crystal, space group, theory, remark, result
TiTa4Tc11, Pm-3m, ML-r²SCAN, -, bulk modulus 283 GPa
a-Si32.3Zr2.4O56.8N8.5, -, ML-r2SCAN with HSE06's shift, a learned potential made the glass; this method failed a lab check, estimated Tauc gap 5.13 eV
Zr3Ir2PtZn3, P-62m, ML-r²SCAN, -, formation energy -0.79 eV per atom
"amorphous germanium-silicon-sulfur (16 at.% Ge, 21 at.% Si and 63 at.% S)", -, ML-r2SCAN+D3, a learned potential made the glass, estimated gap without tail states 2.56 eV